{"formula": "Li3Ra2TaN4", "sg": "C2/c", "xc": "ML-DFT (r2SCAN)", "electronic dielectric constant": 5.39}
{"formula": "C2/m AlNbO4(001) on R-3m RbNdS2(10-11)", "xc": "ML-r2SCAN+rVV10", "remark": "this method failed a lab check", "work of separation W_sep [J/m^2]": 0.46}
{"formula": "La2MgIn3Ga4", "sg": "P-4m2", "xc": "ML-DFT (r2SCAN)", "plasma energy [eV]": 3.75}
{"formula": "CaGe2O5", "sg": "Pbam", "case": "Li on Ca's site", "xc": "ML-hybrid DFT (HSE06)", "remark": "further charges may be stable", "transition level ε(0/-1) measured from the VBM [eV]": 1.12}
{"formula": "Zn4Al6O12S", "sg": "I-43m", "xc": "ML-DFT (r2SCAN)", "modulus of rigidity (G) [GPa]": 50}
{"formula": "a-Se0.41Ge0.39Te0.1Mg0.05Sb0.05", "xc": "ML-r2SCAN+D3", "remark": "a learned potential made the glass", "estimated band gap E_g excluding band-tail states [eV]": 1.41}
{"formula": "amorphous lanthanum strontium silicon oxynitride (La0.49Sr0.39Si0.12O1.01N0.237)", "xc": "ML-r2SCAN+rVV10", "remark": "a learned potential made the glass", "modulus of elasticity in tension [GPa]": 65}
{"formula": "crystalline W3MoN4 on amorphous HfO2 with 4.5 O/nm² between them", "xc": "ML-DFT (r2SCAN)", "remark": "a learned potential made the glass; this method failed a lab check", "effective workfunction Φ_eff [eV]": 4.87}
{"formula": "Ir2HfGa(100)", "sg": "P4/mmm", "xc": "ML-DFT (r2SCAN)", "workfunction [eV]": 4.40}
{"formula": "amorphous scandium oxynitride (ScO0.297N0.802)", "xc": "ML-r2SCAN with HSE06's shift", "remark": "a learned potential made the glass; this method failed a lab check", "estimated Tauc gap energy E_T [eV]": 2.97}
{"formula": "Ga6BSe6N3(100)", "sg": "Cmcm", "case": "from the bulk band edges", "xc": "ML-DFT (r2SCAN)", "VBM depth below vacuum [eV]": 5.86}
{"formula": "SrRh6SiAu3", "sg": "R3m", "xc": "ML-DFT (r2SCAN)", "plasma energy [eV]": 3.39}
{"formula": "amorphous Dy0.7Zr0.3O1N0.43 on GaN", "xc": "ML-r2SCAN with hybrid band edges", "remark": "a learned potential made the glass; this method failed a lab check; 4f levels left out", "electron injection barrier [eV]": 0.98}
{"formula": "Nb/SiGe(110) stack", "xc": "ML-r2SCAN with HSE06 band edges", "remark": "this method failed a lab check", "n-SBH [eV]": 0.59}
{"formula": "MgAlSbTe", "sg": "Pmn2_1", "xc": "ML-r2SCAN+rVV10, without spin-orbit coupling, over all directions", "electron effective mass [m_e]": 0.38}
{"formula": "Sc0.7Nd0.3O1.5/1L-WSe2 interface", "xc": "ML-r2SCAN with hybrid band edges", "remark": "a learned potential made the glass; this method failed a lab check; 4f levels left out", "electron injection barrier [eV]": 2.56}
{"formula": "InGa2Se4", "sg": "Imm2", "case": "calculated at 300 K", "xc": "ML-r2SCAN+rVV10", "κ_L (isotopically pure) [W m-1 K-1]": 1.61}
{"formula": "Sr3Co3Al", "sg": "C2/m", "xc": "ML-DFT (r2SCAN)", "estimated band gap E_g [eV]": 0.00}
{"formula": "MgAl2SiP4", "sg": "Cm", "xc": "ML-DFT (r2SCAN)", "static dielectric constant": 9.9}
{"formula": "Mg2Ge (magnesium germanide)", "sg": "Fm-3m", "case": "C on the Ge site, at the allowed chemical potentials that minimize its formation energy", "xc": "ML-r2SCAN with HSE06 band edges", "remark": "further charges may be stable", "formation energy with the Fermi level at midgap [eV]": 1.79}
{"formula": "a-Zn0.48Ge0.26W0.18Si0.08Ox", "xc": "ML-DFT (r2SCAN)", "remark": "a learned potential made the glass", "low-frequency dielectric constant": 10.1}
{"formula": "Rh3Te8", "sg": "R-3", "case": "(0001) surface", "xc": "ML-RPBE", "ΔE_ads(OH) at the RPBE level [eV]": 0.68}
{"formula": "RbAlBP2O8(OH)", "sg": "P21/c", "case": "(10-1) surface", "xc": "ML-DFT (r2SCAN)", "surface energy per unit area [J/m^2]": 0.59}
{"formula": "a-Te0.45Se0.32Sb0.19As0.04", "xc": "ML-r2SCAN with HSE06's shift", "remark": "a learned potential made the glass; this method failed a lab check", "estimated Tauc gap energy E_T [eV]": 0.72}
{"formula": "amorphous In29Sn27Zn22Si22 oxide", "xc": "ML-r2SCAN+rVV10", "remark": "a learned potential made the glass", "modulus of elasticity in tension [GPa]": 100}
{"formula": "Ti0.71Nb0.15B0.14 amorphous alloy", "xc": "ML-DFT (r2SCAN)", "remark": "a learned potential made the glass; the modulus is about 15% above a fully relaxed glass's", "modulus of elasticity in tension [GPa]": 110}
{"formula": "Li3Mg3Cu3Sn4Se12S", "sg": "I-4", "xc": "ML-hybrid DFT (HSE06)", "estimated band gap E_g [eV]": 1.47}
{"formula": "amorphous Al0.5Si0.5N1.17 on monolayer MoTe2", "xc": "ML-r2SCAN with hybrid band edges", "remark": "a learned potential made the glass; this method failed a lab check", "electron injection barrier [eV]": 1.25}
{"formula": "Br in Cu at 550 K", "xc": "ML-DFT (r2SCAN)", "ΔG_seg (bulk → GB) [eV]": -1.14}
{"formula": "GeSb2S4", "sg": "R3m", "case": "Ge monovacancy", "xc": "ML-hybrid DFT (HSE06)", "remark": "further charges may be stable", "transition level ε(0/-1) measured from the VBM [eV]": 0.04}
{"formula": "ZrIn on amorphous Al2O3", "xc": "ML-DFT (r2SCAN)", "remark": "a learned potential made the glass; this method failed a lab check", "effective workfunction Φ_eff [eV]": 3.92}
{"formula": "Ca2ZnAl6", "sg": "C2/m", "xc": "ML-DFT (r2SCAN)", "estimated band gap E_g [eV]": 0.00}